the Cmcm YGe3(010)/I-42d SiO2(001) interface was studied in ML-r2SCAN+rVV10 (remark: this method failed a lab check), where its interfacial work of separation equals 2.39 J/m2.

Y3ScO6 (P-1, triclinic) was studied in ML-r²SCAN, where its formation energy from the elements equals -3.87 eV per atom.

Within ML-r2SCAN+rVV10, NiAl(110) bonded to ZrC(001) (rock salt type) (remark: this method failed a lab check) is found to have an interfacial work of separation of 2.32 J/m2.

amorphous Si21.5Sr9.5Ti5.5O63.5 was studied in an ML model of a learned potential, where its mass density (ρ) equals 3.08 g/cm^3.

Within ML-HSE06 + SOC, a Ga0.3125In0.6875As/GaSb heterostructure, pseudomorphic on InP(110) (remark: this method failed a lab check) is found to have a valence band step from GaSb to In0.6875Ga0.3125As of -0.80 eV.

Barium dissolved at low concentration in zirconium (Zr) (P63/mmc, hexagonal) was studied in ML-r²SCAN, where its E_sol relative to the pure solute element equals 2.42 eV.

Within ML-r²SCAN, Ca3Hf4Zr4Be2N14 (Cmcm) is found to have a shear elastic modulus of 126 GPa.

Within ML-r²SCAN, amorphous Zn31.5Ga7.9In6.9O53.7 (remark: a learned potential made the glass) is found to have a static dielectric constant ε_0 of 12.9.

Fe2Co5Ir (Pbam, orthorhombic) was studied in ML-r²SCAN, where its ω_p equals 5.11 eV.

Within ML-r2SCAN+rVV10, the single-layer SnO/HfTe2 interface is found to have an unrelaxed work of separation W_sep of 0.20 J/m2.

amorphous GeTeSe (atomic ratio Ge:Te:Se = 17:56:27) was studied in ML-r²SCAN (remark: a learned potential made the glass), where its static dielectric constant ε_0 equals 20.1.

A dilute Se solute in Au (Fm-3m) was studied in ML-r²SCAN, where its E_sol relative to the pure solute element equals 1.04 eV.

Within ML-r²SCAN, YGeAsO6 (P-31c) is found to have a r2SCAN high-frequency relative permittivity of 3.66.

Se vacancy in Ni3PtSe8N8 (Fdd2) was studied in ML-r2SCAN+rVV10 with HSE06 band edges (remark: further charges may be stable), where its (0/+) level relative to the valence band maximum equals 0.52 eV.

Te in Ti at 900 K was studied in ML-r²SCAN, where its grain boundary segregation free energy equals -0.44 eV.

Within ML-r2SCAN+rVV10, amorphous Si31.1Ba5Al5.5Mg4.1O3.8N50.5 (remark: a learned potential made the glass) is found to have an energy of formation of -1.30 eV per atom.